crystal & space group & system & functional & remark & result \\
\hline
AlP/GaAs0.1875Sb0.8125 on InP(001) & - & - & ML-HSE06 with spin–orbit coupling & this method failed a lab check & conduction band offset Ec(second layer) − Ec(first layer) 0.50 eV \\
(011̄8) Mn₃CaS₄ surface & R3̄m & - & ML-r2SCAN+rVV10 & - & IP 4.61 eV \\
NdGaO₃ (neodymium gallium oxide) & Pnma & - & ML-r2SCAN+U & - & effective mass of electrons 0.43 mₑ \\
Ac₃YRb₄S₈ & R3̄m & - & ML-DFT-HSE06 & - & estimated VBM–CBM gap 3.61 eV \\
bilayer Mg₂In₂S₅ & - & - & ML-r2SCAN+rVV10 & this method failed a lab check & work of adhesion (Wad) 0.325 J/m2 \\
Zr₂HfSc₉ & P4/mmm & hafnium–scandium anti-site defect pair, charge: 0 & ML-DFT-r2SCAN & - & formation energy of a close antisite pair -0.07 eV \\
(010) NbMgLaSrO₆ surface & Pc & from the bulk band edges & ML-DFT-r2SCAN & - & IP 6.70 eV \\
amorphous Cu42Si30Y28 oxide & - & - & ML-r2SCAN+rVV10 & a learned potential made the glass & formation energy -2.73 eV atom⁻¹ \\
Zn2ZrO4 & P4122 & (100) surface & ML-r2SCAN+rVV10 & - & surface energy 1.28 J/m2 \\
NaHSO4 & P21/c & (011) surface, from the bulk band edges & ML-DFT-r2SCAN & - & IP 7.78 eV \\
B-type pentoxide-structured Ta₂O₅ (111)–Zr (0001) interface & - & - & ML-r2SCAN+rVV10 & this method failed a lab check & separation work 2.79 J/m2 \\
R3̄m RbSmSe₂ (101̄4)/R3̄c AlF₃ (0001) heterostructure & - & - & ML-r2SCAN+rVV10 with HSE06 band edges & 4f levels left out & valence band offset Ev(film) − Ev(substrate) 6.47 eV \\